Machine-learning estimates, not calculations

* α-quartz SiO2 in P3221, Al_Si-Lu_Si pair: surrogate HSE06 energy released by the reaction Al_Si(-1) + Lu_Si(-1) → Al_Si–Lu_Si(-2) -1.21 eV
* wurtzite ZnO in P63mc, nearest-neighbour pair of Ag at a site normally held by Zn and Cd on the Zn sublattice: estimated HSE06 complex binding energy, Ag_Zn(-1) + Cd_Zn(0) → Ag_Zn–Cd_Zn(-1) 0.05 eV
* 2H-MoS2 in P63/mmc, single Y atom replacing Mo and Ti occupying one Mo site side by side: ML-estimated HSE06 binding energy in the neutral charge state 0.39 eV
* diamond cubic Si in Fd-3m, Al_Si-V_Si complex: ML-estimated HSE06 binding energy (positive if they attract) (Al_Si(-1) + v_Si(0) → Al_Si–v_Si(-1)) 1.2 eV